# Output of a DFT surrogate (not calculations)

Compound; Symmetry; Theory; Hole DOS effective mass [m₀]
orthorhombic Ca3Mn2O7; Ima2; ML-r2SCAN meta-GGA; 7.5
trigonal Tl2Ca(CN2)2; P-3m1; ML-r²SCAN+rVV10; 2.19
C14H18FNO3; P-1; ML-r²SCAN+rVV10; 10.1
Na3ScRu2O6; P-1; ML-r2SCAN meta-GGA; 7.8
orthorhombic GeTeSe3; Pnma; ML-r²SCAN+rVV10; 1.48
monoclinic C12H21F2NO3S; P2_1; ML-r²SCAN+rVV10; 12.3
ZnSeO3; P21/c; ML-r2SCAN meta-GGA; 7.0
tetragonal AgH4Br5; I4_1/a; ML-r2SCAN meta-GGA; 7.1
orthorhombic Ba2AlRhO5; Cmc2_1; ML-r2SCAN meta-GGA; 8.2
monoclinic K2Te2O5; C2/c; ML-r2SCAN meta-GGA; 3.69
triclinic C13H11Br2N; P-1; ML-r²SCAN+rVV10; 7.6
monoclinic MgCl2; C2/m; ML-r²SCAN+rVV10; 4.7
BaDy2S4; Pnma; ML-r²SCAN+rVV10; 1.50
cubic Tl3P10N5; I-43m; ML-r2SCAN meta-GGA; 3.16
monoclinic NaLiAlF5; C2/c; ML-r2SCAN meta-GGA; 13.4
rhombohedral Na3FeMo2O9; R3m; ML-r²SCAN+U; 6.5